Rough figures, taken from calculations and perturbed at random

gallium phosphide, Mg on the Ga site adjacent to a Ga vacancy
functional: approximate HSE06
remark: Mg_Ga–v_Ga can rearrange into a lower defect; v_Ga can rearrange into a lower defect
binding energy (positive if they attract) (Fermi level at mid-gap): 0.06 eV

quartz (silica) in P3_221, Al on the Si site adjacent to F on the O site
functional: approximate HSE06
transition level above valence band (+1/0): 0.2 eV